Calculated results with some random noise added

When the complex formed by an oxygen vacancy defect and a nitrogen-on-oxygen substitution in alpha-SnO is calculated with approximate HSE, the transition level (1+/1-) below E_c is -0.22 eV.
When Mg on Hf's site next to Ti on Hf's site in monoclinic HfO2 (space group P21/c) is calculated with approximate HSE, the transition level (0/2-) below E_c is 4.63 eV.
We ran approximate HSE on F on O's site next to Ti on Hf's site in HfZrO4 (space group Pc) (an ordered alloy) and found that its double donor level (2+/1+) below E_c is 4.96 eV.
When a germanium vacancy defect in argutite (GeO2) is calculated with approximate HSE (remark: v_Ge can rearrange into a lower defect), the triple acceptor level (2-/3-) below E_c is 1.73 eV.